Task: estimate the ML-r2SCAN+rVV10 result for the single-layer arsenene/Ru (11-20) interface.
Answer: unrelaxed interfacial cleavage energy 4.71 J/m2

Task: estimate the ML-DFT-r2SCAN result for phosphorus in nickel at 550 K.
Answer: free energy change per solute atom on segregation from the bulk to grain boundaries -1.05 eV